Within ML-r²SCAN+U, Ni₄Fe₂ZrLa₃O₁₄ [Cm] is found to have an E_form of -2.43 eV per atom.
Ti₄Pb₆Cs₆Si₂O₂₁ (21̄1̄2) [P3̄1m] was studied in ML-r²SCAN, where its ionisation energy equals 4.47 eV.
PdMgP (101̄2) [P6₃/mmc] was studied in ML-r²SCAN, where its surface energy per unit area equals 0.74 J/m^2.
Within ML-r²SCAN, BaTi(PO4)2 [C2/m] is found to have a high-frequency dielectric constant of 3.26.
Within ML-r²SCAN+rVV10, amorphous Hf76Ni24 oxynitride with 8% N (remark: a learned potential made the glass) is found to have an E of 147 GPa.
AlCaBa₂N₃ [C2/c] was studied in ML-r²SCAN, where its predicted E_gap equals 1.57 eV.
In₂Zn₂SiS₆ [Cc] was studied in ML-r²SCAN, where its shear modulus G equals 20.2 GPa.
Within ML-r²SCAN, non-crystalline (SiO₂)₀.₈₆₄(Y₂O₃)₀.₀₉₁(Ta₂O₅)₀.₀₄₅ (remark: a learned potential made the glass) is found to have a formation energy per atom of -3.04 eV per atom.
Within ML-r²SCAN, ZrCu₄Te₄ [I4̄2m] is found to have an E_form of -0.39 eV per atom.
amorphous SiO₂/HfO₂ with a mixed-oxide dipole layer (75% In, 25% Nb) was studied in ML-r²SCAN (remark: a learned potential made the glass; this method failed a lab check; the HfO2 is largely crystalline), where its change in threshold voltage equals -0.121 V.
Within ML-r²SCAN, the (0001) surface of Zr2Nb3Sn2C4 [P-3m1] is found to have a surface energy per unit area of 0.39 J/m^2.
Within ML-r²SCAN, AlSi₃ [I4̄2d] is found to have a predicted E_gap of 0.00 eV.
crystalline IrRu in contact with HfO₂ was studied in ML-r²SCAN (remark: a learned potential made the glass), where its unrelaxed W_ad equals 1.53 J/m^2.
an Al₀.₀₆₂₅Ga₀.₉₃₇₅As₀.₃₇₅P₀.₆₂₅/InP heterostructure grown on GaAs(001) was studied in ML-HSE06 with spin–orbit coupling (remark: this method failed a lab check), where its band offset VBM(Al₀.₀₆₂₅Ga₀.₉₃₇₅As₀.₃₇₅P₀.₆₂₅) − VBM(InP) equals 0.08 eV.
Ni(111)/Bi₂O₃(1̄01) was studied in ML-r²SCAN+rVV10 with HSE06 band edges, where its electron injection barrier equals 1.53 eV.
Cu₂Fe [P4/n] was studied in ML-PBEsol, where its ρ(300 K) equals 4.34 μΩ cm.
Within an ML model of the study of adsorption in HSE06+D4 (starting from r²SCAN's structures), Li₄Si₃SnRu₄Rh₄ (102̄) [P2₁] is found to have an energy of adsorption of hydrogen from D4-corrected HSE06 of -1.07 eV.
FeAuSe₄ [P2/m] was studied in ML-G0W0 with spin-orbit coupling, where its predicted E_gap equals 0.32 eV.
Ag₂K₃O₄ [Cmcm] was studied in ML-r²SCAN and HSE06, where its high-frequency dielectric constant equals 3.83.
Within ML-r²SCAN, the (110) facet of iodine pentafluoride (IF₅) [I4] is found to have an ionisation energy of 9.48 eV.
Within ML-r²SCAN, Ir₂Cu₃Fe₃V₇Nb₆ [R3m] is found to have an E_form of -0.18 eV per atom.
Within ML-r²SCAN, Hf3TiAg2 [P-3m1] is found to have a predicted E_gap of 0.00 eV.
Within ML-r²SCAN+rVV10 with HSE06 band edges, I4/mmm MoSi2(001) on P21/c HfO2(11-1) (remark: this method failed a lab check) is found to have an electron injection barrier of 1.54 eV.
SrMg2TeSe4 [I-4] was studied in ML-HSE06, where its predicted E_gap equals 1.48 eV.
CoHf₂B₂ (211) [P4/mbm] was studied in ML-r²SCAN, where its work function Φ equals 3.96 eV.
non-crystalline Ga₈Ge₂₃S₆₉ was studied in ML-r²SCAN+D3 (remark: a learned potential made the glass), where its formation energy per atom equals -0.29 eV per atom.
non-crystalline Ge₂₀As₇Te₅₅S₁₈ was studied in ML-r²SCAN+rVV10 (remark: a learned potential made the glass), where its mass density equals 4.86 g/cm3.
The (105) surface of Y2NbCo2 [Immm] was studied in ML-r²SCAN, where its work function Φ equals 3.46 eV.
AlGaCaO₄ [Imma] was studied in ML-HSE06, where its predicted E_gap equals 4.65 eV.
Within ML-r²SCAN+rVV10, Ba₃As₂S₇ (110) [C2/c] (from the bulk band edges) is found to have an ionisation energy of 5.48 eV.
Within ML-r²SCAN+rVV10 and HSE06, PdSb₂F₁₂ [P1̄] is found to have a high-frequency dielectric constant of 2.30.
Within ML-r²SCAN, a neutral vacancy on the N sublattice in Zn₁₅Sc₁₇N₁₆ [I4̄3m] (N-rich chemical potentials) is found to have a defect formation enthalpy ΔH_f of 3.66 eV.